These calculated values have been blurred a little, so none is exact.

Modelling O as an interstitial at the interface of Si0.75Ge0.25 on Si(110) (1.19×10¹⁴ per cm²) (remark: the alloy is an ordered stand-in) with approximate r²SCAN, one finds that the energy relative to the main interface site (as an interstitial, in the interface) is 0.03 eV.
The approximate r²SCAN+rVV10 with HSE06 band edges number for the hole barrier of Dy2O3 (110) covered by LaCd (110) (remark: this method failed a lab check: a barrier's change between two metals on one substrate; 4f levels left out) is about 4.3 eV.
Entry for the As-for-Si substitution in layer 1 of a-Ti0.33(Si,Ge)0.67/Si0.5Ge0.5 interface sample 2 (site 1, NN: 2 Ge + 2 Si): approximate HSE06 + spin-orbit coupling segregation energy from the bulk = about -1.15 eV.
Note that the approximate r²SCAN segregation energy at the deepest site for W alloyed with Ti (T = 800 K) is 0.03 eV.
Entry for vacancy-mediated Cd diffusion on the Mg sublattice in MgO (2- charge state): approximate HSE06 top of the highest hop in which the guest moves = about 1.0 eV.
